Surrogate-model predictions for possibly hypothetical materials (not first-principles results).

a-Si0.62La0.24Zr0.14O1.88 / ML-r2SCAN+rVV10 (remark: a learned potential made the glass) / tensile modulus: 75 GPa
a-C0.89H0.06B0.05 (ρ = 3.199 g/cm³) / ML-r2SCAN+rVV10 (remark: a learned potential made the glass) / tensile modulus: 718 GPa
a-Bi0.43Ta0.36Zr0.21O1.965 / ML-r2SCAN+rVV10 (remark: a learned potential made the glass) / tensile modulus: 76 GPa
amorphous B62Si38 oxynitride with 93% N / ML-r2SCAN+rVV10 (remark: a learned potential made the glass) / tensile modulus: 180 GPa